Ba3Ca2Np3W2N14 in #2 by ML-DFT (r2SCAN) -> electron mass (along c) 5.7 m_e
Sc3Al3In2As8 in #215, T = 300 K by ML-r2SCAN+rVV10 -> tunnelling percent of conductivity 2.0
Ag3Hg in P63/mmc by ML-DFT (r2SCAN) -> interband ε2 (1.5 eV) 7.7
YHf4Mn2TlS12 in Imma by ML-hybrid DFT (HSE06) -> predicted band gap with spin-orbit coupling 1.38 eV
Ba3BeCa2W2O12 in #1 by ML-DFT (r2SCAN) -> vibrational free energy (200 K) 48.3 meV/atom
MnISbO6 in #15, T = 300 K by ML-r2SCAN+U -> lattice thermal conductivity in 100 nm grains 4.32 W/(m K)
V5W5Mo2 in #10 by ML-DFT (r2SCAN) -> reflectance (650 nm) 59.3 %
Mo4LaZr3N8 in R-3m by ML-DFT (r2SCAN) -> Poisson ratio 0.275
Ge2Ru3Pd3 in #47 by ML-DFT (r2SCAN) -> reflectance (550 nm) 63.8 %
CuNiTe3Pd4S3 in #10 by ML-DFT (r2SCAN) -> formation energy with spin-orbit coupling -0.32 eV/atom
ScNiMg in Pnnm by ML-DFT (r2SCAN) -> lowest plasma frequency 3.17 eV
Eu3C3Se in #187 by ML-DFT (r2SCAN) -> vibrational free energy (1000 K) -343 meV/atom